Machine-learning estimates, not calculations

SiC (F-43m), Nb migration by the vacancy mechanism, 3C, on Si's site, paired with a vacancy of Si, charge -2 | ML-estimated r2SCAN | migration barrier: 3.84 eV